melt-quenched amorphous Si12.6Nb11Hf7.9O68.5 / ML-r2SCAN+rVV10 (remark: a learned potential made the glass) / E 72 GPa